Rough figures, taken from calculations and perturbed at random.

At the approximate r²SCAN level, the segregation energy (from the interior of Si0.25Ge0.75) for Ge on (001)-oriented Si0.25Ge0.75 with Tl occupying Ge or Si lattice sites at the interface (sheet concentration of 0.79×10¹⁴ atoms/cm²) (remark: the alloy is an ordered stand-in) is about -0.07 eV.
If you need the segregation energy (from the interior of In0.5Ga0.5As) for zinc incorporated on aluminum, gallium or indium sites at the interface between In0.5Al0.5As and the In0.5Ga0.5As(001) substrate (sheet concentration of 1.44×10¹⁴ atoms/cm²), approximate r²SCAN gives -0.01 eV.
The predicted segregation energy (from the interior of Si) for Si0.5Ge0.5 on (110) Si with Sb substitution for either Ge or Si at the interface (sheet concentration of 0.6×10¹⁴ atoms/cm²) (remark: the alloy is an ordered stand-in), using approximate r²SCAN, is 0.01 eV.
Result for Cu as an interstitial at the interface of Si on Si0.75Ge0.25(001) (0.83×10¹⁴ per cm²) (remark: the alloy is an ordered stand-in), approximate r²SCAN level, segregation energy (from the interior of Si): 0.02 eV.
Turning to substitutional S on the As site at the Al0.5Ga0.5As/GaAs(001) interface (sheet concentration of 0.78×10¹⁴ atoms/cm²), the approximate r²SCAN segregation energy (from the interior of GaAs) amounts to -0.1 eV.
The value we adopt for the approximate HSE segregation energy (from the interior of Si0.25Ge0.75) of Ge on (001)-oriented Si0.25Ge0.75 with Tl occupying Ge or Si lattice sites at the interface (sheet concentration of 1.59×10¹⁴ atoms/cm²) (remark: the alloy is an ordered stand-in) is -0.14 eV.
In the approximate HSE description of Si0.5Ge0.5 on (110) Si with Sn substitution for either Ge or Si at the interface (sheet concentration of 1.19×10¹⁴ atoms/cm²) (remark: the alloy is an ordered stand-in), the segregation energy (from the interior of Si) is -0.02 eV.
Going by approximate HSE, the segregation energy (from the interior of Si0.5Ge0.5) for Li in an interfacial interstitial site of the Si0.5Ge0.5/Si(110) heterostructure (sheet concentration of 1.19×10¹⁴ atoms/cm²) (remark: the alloy is an ordered stand-in) should be about -0.01 eV.
The predicted segregation energy (from the interior of Si) for Mg in place of Ge or Si at the interface of Si0.75Ge0.25 on Si(001) (0.84×10¹⁴ per cm²) (remark: the alloy is an ordered stand-in), using approximate r²SCAN, is -0.30 eV.
Q: What is the approximate HSE segregation energy (from the interior of In0.5Al0.5As) for a substitutional Te impurity (As or P site) at the In0.5Al0.5As/InP(001) interface (sheet concentration of 1.43×10¹⁴ atoms/cm²)? A: -0.08 eV.
With the approximate r²SCAN functional, the segregation energy (from the interior of In0.5Al0.5P) for substitutional Te on the P site at the In0.5Al0.5P/In0.5Ga0.5P(001) interface (sheet concentration of 1.55×10¹⁴ atoms/cm²) works out to -0.05 eV.
We consider a substitutional Zn impurity (Al or Ga site) at the Al0.25Ga0.75N/GaN(0001) interface (sheet concentration of 2.85×10¹⁴ atoms/cm²), for which the approximate HSE segregation energy (from the interior of GaN) is 0.04 eV.
Here the segregation energy (from the interior of GaAs) for N in place of As at the interface of Al0.25Ga0.75As on GaAs(001) (1.56×10¹⁴ per cm²) is given by approximate HSE as about -0.27 eV.
The approximate r²SCAN result for the segregation energy (from the interior of Si0.25Ge0.75) of Cl as an interstitial at the interface of Ge on Si0.25Ge0.75(001) (0.79×10¹⁴ per cm²) (remark: another sort of site lies lower; the alloy is an ordered stand-in) is about 0.1 eV.
This section concerns substitutional Ga on Ge or Si sites at the Ge/Si(110) interface (sheet concentration of 1.59×10¹⁴ atoms/cm²), whose segregation energy (from the interior of Si) in approximate r²SCAN is about -0.43 eV.
At the approximate r²SCAN level, the segregation energy (from the interior of In0.5Ga0.5As) for Cl_i at the In0.5Ga0.5As/InP(001) heterointerface (sheet concentration of 1.43×10¹⁴ atoms/cm²) (remark: a nearly equal site gives another shift) is 0.18 eV.
Evaluating the segregation energy (from the interior of Ge) for the F interstitial at the interface between Ge and the Si(001) substrate (sheet concentration of 0.84×10¹⁴ atoms/cm²) with approximate r²SCAN gives -0.06 eV.
For substitutional Sb on the As site at the AlAs/GaAs(001) interface (sheet concentration of 0.78×10¹⁴ atoms/cm²), the segregation energy (from the interior of AlAs) expected from approximate r²SCAN is about -0.4 eV.
